| Formula | Symmetry | Theory | vib. free energy (50 K) [meV/atom] |
|---|---|---|---|
| Li13Ge3WS16 | P-43n | ML-r2SCAN meta-GGA | 46.2 |
| CaMn6 | Pm-3m | ML-r2SCAN meta-GGA | 29.0 |
| Ni6BiFeB6O18 | R-3, #148 | ML-r2SCAN+U | 94.0 |
| SrGe2PN | P42mc, #105 | ML-r2SCAN meta-GGA | 44.5 |
| rubidium gallium chloride (RbGaCl4) | P212121, #19 | ML-r2SCAN+rVV10 | 27.3 |
| NOF3 | P212121, #19 | ML-r2SCAN meta-GGA | 88.5 |
| NiBaP2O7 | P-1, #2 | ML-r2SCAN+U | 87.8 |
| DySbIrOs3Pt | P-6m2, #187 | ML-r2SCAN meta-GGA | 24.1 |
| Co2Mn2SiAs4O17 | C2/c, #15 | ML-r2SCAN+U | 78.1 |
| BaMg4TeSe5 | R3m | ML-r2SCAN+rVV10 | 28.2 |
| RuNb2O7F | Cmmm | ML-r2SCAN meta-GGA | 69.5 |
| SrAgAsO4 | Cmcm | ML-r2SCAN meta-GGA | 58.3 |
| MgSb2Se4 | R-3m, #166 | ML-r2SCAN+rVV10 | 22.0 |
| manganese zinc indium sulfide (Mn2Zn2InS6) | Pnma, #62 | ML-r2SCAN+rVV10 | 36.5 |
| BaCu3B2O6F2 | P-3, #147 | ML-r2SCAN meta-GGA | 80.4 |
| Ta-Cr compound TaCr | Fd-3m, #227 | ML-r2SCAN meta-GGA | 34.6 |